Rough figures, taken from calculations and perturbed at random.

The short answer is that the approximate r²SCAN with hybrid band edges VBO (GaN − Si₀.₉Ti₀.₁O₁.₇₁N₀.₁₉) for amorphous Si0.9Ti0.1O1.71N0.19 on GaN (remark: a learned potential made the glass) is about 1.1 eV.
Approximate r²SCAN+rVV10 with HSE06 band edges predicts the CBO (Mo₀.₂₅W₀.₇₅S₂ − WSTe) for monolayer Mo₀.₂₅W₀.₇₅S₂ stacked on monolayer WSTe to be -0.71 eV.
In the approximate r²SCAN with HSE06 band edges description of a VSi₂ contact to AlGaN₂ (000-1) (remark: this method failed its lab check), the hole Schottky barrier is 3.4 eV.
The approximate r²SCAN data give the two-dimensional migration barrier ΔE_m in the (2 0 1) plane (upper limit) for Clᵢ diffusion in Al₂O₃ (C2/m, θ-phase, q = -1) as about 3.22 eV.
Here the impurity energy at the interface relative to the Si interior for Se replacing Ge or Si at the interface between Ge and the Si(110) substrate (1.59·10¹⁴ at./cm²) is given by approximate HSE as -0.2 eV.
Estimated VBO (MgS₀.₆₂₅Se₀.₃₇₅ − MgS₀.₈₁₂₅Se₀.₁₈₇₅) for the MgSSe (37.5% Se)/MgSSe (18.75% Se) heterojunction (substrate: MgS₀.₈₁₂₅Se₀.₁₈₇₅(110)) (approximate HSE06 + spin-orbit coupling): about 0.03 eV.
Modelling a-Ti₀.₃₃(Si,Ge)0.67/Si₀.₅Ge₀.₅ (contact sample 3, dopant: As on Ge, plane 2, site 3, NN: 1 Ge, 3 Si) with approximate r²SCAN (VASP, relaxed), one finds that the ΔSBH for electrons is -0.54 eV.
Turning to N on P's site next to a vacancy of P in zinc-blende GaP (F-43m) (remark: N_P–v_P(-3) can rearrange into a lower defect; N_P–v_P can rearrange into a lower defect), the approximate r²SCAN metastable trap level E_t − E_v (2-/3-) amounts to about 2.01 eV.
System: a TaSi₂ contact to Si (110), with Te segregation (remark: this method failed its lab check); functional: approximate r²SCAN with HSE06 band edges; hole Schottky barrier: 0.89 eV.
Result for the complex formed by a Mg substitutional and a N substitutional (MgC–NC) in C (Fd-3m), approximate HSE level, pair binding energy (neutral pair from neutral constituents, isolated defects minus complex): about 5.92 eV.
The value we adopt for the approximate r²SCAN pair binding energy ((P_In–Zn_In)′ from P_In× + Zn_In′, isolated defects minus complex) of the complex formed by antisite P on the In sublattice and In-site Zn (PIn–ZnIn) in cubic InP (F-43m) is about -0.12 eV.
For K₃AuO (110) [Pm-3m] on an AlF₃ (01-12) [R-3c] substrate, the CBO (K₃AuO − AlF₃) at the approximate r²SCAN+rVV10 with HSE06 band edges level of theory is about 0.59 eV.
For the upper limit of the migration energy for three-dimensional diffusion for Snᵢ diffusion in HfO₂ (Pca2₁, polar orthorhombic, q = +4) (remark: r2SCAN's barrier changed by +0.41 eV from the smaller supercell to the larger, so it may not be converged in the cell's size), the approximate r²SCAN value is 3.6 eV.
